Surrogate-model predictions

- Cu(111)/PdTe(10-11) interface: surrogate r2SCAN+rVV10 work of separation 1.95 J/m2